A fitted model's guesses for possibly hypothetical materials (not simulated directly)

We ran ML-r2SCAN+rVV10 on Bi4NiS7 (C2/m) and found that its bulk modulus is 41.6 GPa.
When Mg2ScAl2ZnNi (I-4m2) is calculated with ML-r2SCAN meta-GGA, the shear modulus is 47.1 GPa.
When the crystalline W3Tc–a-HfO2 interface, interfacial oxygen 4.5 nm⁻² is calculated with ML-r2SCAN meta-GGA (remark: a learned potential made the glass), the unrelaxed work of separation is 3.02 J/m².
We ran ML-r2SCAN+rVV10 on Mg6Zr5P4Se26 (C2/c) (remark: without LO-TO splitting) and found that its highest zone-center phonon is 436 cm⁻¹.
When MgSc8SiTe10 (C2/m) is calculated with ML-r2SCAN meta-GGA, the predicted band gap is 0.00 eV.
When a neutral Te vacancy in In6TeO12 (R-3) (Te-rich) is calculated with ML-r2SCAN meta-GGA, the formation energy is 10.93 eV.
We ran ML-r2SCAN meta-GGA on Y3MgCu2 (P4/mmm) and found that its plasma frequency is 3.96 eV.
We ran ML-r2SCAN with HSE06 band edges on a NbIr3/ZnO(0001) Schottky contact (remark: this method failed a lab check) and found that its electron barrier is -0.32 eV.
We ran ML-r2SCAN+U on K2PbNpO6 (Fm-3m) (remark: without LO-TO splitting) and found that its highest zone-center phonon is 734 cm⁻¹.
We ran ML-r2SCAN+rVV10 on Si(110) covered by NiF2(110), fit 2 (remark: this method failed a lab check) and found that its work of separation is 1.45 J/m².
When BaCa4Mg(100) (Pmma) is calculated with ML-r2SCAN meta-GGA, the surface energy is 0.47 J/m².
We ran ML-r2SCAN+rVV10 with HSE06 band edges on the GaP(110)/Pd3P2S8(0001) heterojunction and found that its valence offset (film less substrate) is 1.45 eV.
When Ta4NiC4 (I4/m) is calculated with ML-r2SCAN meta-GGA, the bulk modulus is 266 GPa.
When La3BiC2 (P41212) is calculated with ML-r2SCAN meta-GGA, the bulk modulus is 57 GPa.
When Cu(111) on CaWO4(001) (scheelite structure) is calculated with ML-r2SCAN+rVV10 with HSE06 band edges, the electron barrier is 1.21 eV.
When Sr2CaBiP (P4/mmm) is calculated with ML-HSE06 hybrid DFT, the predicted band gap is 0.29 eV.
We ran ML-r2SCAN meta-GGA on a Sn/BAs(110) Schottky contact and found that its interface energy is 0.90 J/m².
When a-Zr0.45Al0.35Mg0.2O1.63 is calculated with ML-r2SCAN+rVV10 (remark: a learned potential made the glass), the density is 4.36 g/cm³.
When amorphous silicon lanthanum oxynitride (Si0.51La0.49O1.627N0.086) is calculated with ML-r2SCAN meta-GGA (remark: a learned potential made the glass), the predicted gap with tail states is 4.06 eV.
We ran ML-r2SCAN meta-GGA on the largely disordered Al3Mg–a-HfO2 interface, interfacial oxygen 4.5 nm⁻² (remark: a learned potential made the glass) and found that its unrelaxed work of separation is 3.23 J/m².
When a ScCu2Ga/O-terminated diamond(100) Schottky contact is calculated with ML-r2SCAN with HSE06 band edges (remark: this method failed a lab check), the electron barrier is 3.56 eV.
We ran ML-r2SCAN meta-GGA on Zr2MoMg (P4/mmm) and found that its plasma frequency is 4.16 eV.
We ran ML-r2SCANh on K2CdSnTeSeO2 (P1) and found that its electronic permittivity is 4.13.
When Mg2V4Zn22Ir9(21-31) (P6/mmm) is calculated with ML-r2SCAN meta-GGA, the work function is 4.31 eV.
When V2AlC(0001) on DyCl3(021) is calculated with ML-r2SCAN+rVV10 with HSE06 band edges (remark: this method failed a lab check; 4f levels left out), the electron barrier is 0.68 eV.
When the Dy–Sr antisite pair in Sr6Ac2DyTa3O18 (P4mm) (charge: 0) is calculated with ML-r2SCAN meta-GGA, the energy to exchange two nearby atoms is 0.25 eV.
When a-Y0.49Mg0.43Si0.08O1.32 is calculated with an ML model of a learned potential, the density is 4.20 g/cm³.
When Sm and Tl on each other's sites in Sm3Tl5 (Cmcm) (charge: 0) is calculated with ML-r2SCAN meta-GGA, the energy to exchange two nearby atoms is 1.37 eV.
We ran ML-r2SCAN on a learned potential's paths on Fe migration by the interstitial mechanism in Fe4Ga3Ge (Pmmm) (path: the easiest) and found that its migration barrier is 0.60 eV.
We ran ML-r2SCAN meta-GGA on EuYGe4N7 (P63mc) and found that its electron effective mass is 0.29 electron masses.
We ran ML-r2SCAN+rVV10 on a stack of two TaPd2Te2 monolayers (remark: this method failed a lab check) and found that its work of separation is 0.374 J/m².
When TbZn(110) on CdCl2(0001), fit 2 is calculated with ML-r2SCAN+rVV10 with HSE06 band edges (remark: this method failed a lab check; 4f levels left out), the electron barrier is 0.31 eV.